Estimates for ideal, clean interfaces

ScGe$_2$(010) [Cmcm] grown on Zr$_5$Al$_3$C(10-10) [P6$_3$/mcm] | ML-estimated r2SCAN+rVV10 | work of separation: 3.52 J/m²
As(0001) [R-3m] grown on ScAlN$_2$(010) [Pmc2$_1$] [wurtzite (10-10)] | ML-estimated r2SCAN+rVV10 (remark: this method failed a lab check: work of separation) | work of separation: 1.03 J/m²
CuPd(110) on AlF3(01−12) (rhombohedral trifluoride structure) | ML-estimated r2SCAN+rVV10 (remark: this method failed a lab check: a work of adhesion's change between two substrates) | work of separation: 0.36 J/m²
Ta$_2$GaC(0001) [P6$_3$/mmc] grown on CuAlTe$_2$(103) [I-42d] | ML-estimated r2SCAN+rVV10 (remark: this method failed a lab check: work of separation) | work of separation: 2.56 J/m²
Rh(001) on top of C54-structured TiSi$_2$(001) | ML-estimated r2SCAN+rVV10 (remark: this method has passed no lab check, and failed one on pairs that react) | work of separation: 5.34 J/m²
Co(110) [Fm-3m] grown on CuBS$_2$(101) [I-42d] | ML-estimated r2SCAN+rVV10 (remark: this method failed a lab check: work of separation) | work of separation: 2.27 J/m²
FeRh(110) [Pm-3m] grown on CuI(11-20) [P6$_3$mc] | ML-estimated r2SCAN+rVV10 (remark: this method failed a lab check: work of separation) | work of separation: 1.22 J/m²
I4/m Zr5Te4(110) on Cmcm ZrSi2(001) | ML-estimated r2SCAN+rVV10 | work of separation: 1.93 J/m²
Al(111) [Fm-3m] grown on V(110) [Im-3m] | ML-estimated r2SCAN+rVV10 | work of separation: 4.2 J/m²
CuTe(001) [Pmmn] grown on GeTe(11-20) [R3m] | ML-estimated r2SCAN+rVV10 (remark: this method failed a lab check: work of separation) | work of separation: 0.32 J/m²
Pm-3m ScPt3(110) on I4/m Zr5Te4(100) | ML-estimated r2SCAN+rVV10 | work of separation: 3.01 J/m²
R-3m RbDyS2(10-14) on Pm-3m BaZrO3(110) | ML-estimated r2SCAN+rVV10 | work of separation: 0.93 J/m²
Cmce Ga(100) on R-3m PdCoO2(0001) | ML-estimated r2SCAN+rVV10 | work of separation: 4.34 J/m²
I41md TaP(001) on Fm-3m Cu(111) | ML-estimated r2SCAN+rVV10 | work of separation: 4.31 J/m²
ZrGeTe$_4$(010) [Cmc2$_1$] grown on Na$_2$S(110) [Fm-3m] | ML-estimated r2SCAN+rVV10 | work of separation: 0.25 J/m²
Pm-3m VRh3(111) on F-43m InSb(111)A | ML-estimated r2SCAN+rVV10 (remark: this method failed a lab check: work of separation) | work of separation: 2.64 J/m²
Ta$_2$B(101) [I4/mcm] grown on NbTe$_4$(111) [P4/mcc] | ML-estimated r2SCAN+rVV10 | work of separation: 2.82 J/m²
Fddd TiSi2(001) on Pm-3m MgAg(100) | ML-estimated r2SCAN+rVV10 | work of separation: 1.98 J/m²
Co$_2$Al$_9$(001) [P2$_1$/c] grown on Cu$_2$ZnGeTe$_4$(001) [I-4] | ML-estimated r2SCAN+rVV10 (remark: this method failed a lab check: work of separation) | work of separation: 1.63 J/m²
HfH$_2$(101) [I4/mmm] grown on TiGa$_3$(112) [I4/mmm] | ML-estimated r2SCAN+rVV10 | work of separation: 2.28 J/m²
P63/mmc Os(0001) on F-43m ZnS(110) | ML-estimated r2SCAN+rVV10 (remark: this method failed a lab check: work of separation) | work of separation: 1.65 J/m²
TiN(001) on top of LaB$_6$(111) | ML-estimated r2SCAN+rVV10 (remark: this method has passed no lab check, and failed one on pairs that react) | work of separation: 0.96 J/m²
SrBr$_2$(001) [P4/n] grown on BaHfN$_2$(001) [P4/nmm] | ML-estimated r2SCAN+rVV10 | work of separation: 0.31 J/m²
CdBr$_2$(0001) [P6$_3$mc] [4H polytype] grown on Al$_5$C$_3$N(0001) [P6$_3$/mmc] | ML-estimated r2SCAN+rVV10 | work of separation: 0.28 J/m²